Machine-learning estimates for possibly hypothetical materials (not calculations)

We ran ML-r2SCAN+rVV10 on the (011) surface of LiInPtAu3 (Pnma) and found that its work function is 4.36 eV.
When the Pd impurity in W at T = 500 K is calculated with ML-r2SCAN, the free energy of segregation to grain boundaries is -1.52 eV.